Surrogate-model predictions

compound, space group, case, functional, remark, result
silicon, -, pair made of a Li interstitial and a vanadium interstitial, surrogate HSE06, shallow levels aren't counted, transition level above valence band (+2/+1) 0.53 eV
hafnon (hafnium silicate), -, B_Si–W_Hf center, ML-HSE06, shallow levels aren't counted, transition level above valence band (0/-1) 4.15 eV
C, Fd-3m, B on C's site next to Ga on C's site, estimated HSE06, -, binding energy (positive if they attract) (between neutral defects) 2.39 eV
ordered Hf0.5Zr0.5O2, "Pc, #7", "Al_Zr–Be_i center, chemically ordered alloy", ML-estimated HSE06, shallow levels aren't counted, transition level above valence band (+2/+1) 0.45 eV
4H-silicon carbide, -, Se_Si–Sn_C center, ML-estimated HSE06, shallow levels aren't counted, transition level above valence band (+1/0) 2.08 eV
θ-alumina, "C2/m, #12", "C hopping between interstitial positions, q = 0", ML-r²SCAN, -, migration barrier 1.55 eV
α-quartz silica, -, Sc_Si–H_i center, surrogate HSE06, -, binding energy (positive if they attract) (Sc_Si(-1) + H_i(+1) → Sc_Si–H_i(0)) 1.9 eV
baddeleyite (zirconia), -, pair made of Zr-site Be and a vanadium interstitial, ML-HSE06, shallow levels aren't counted, transition level above valence band (+3/+1) 0.77 eV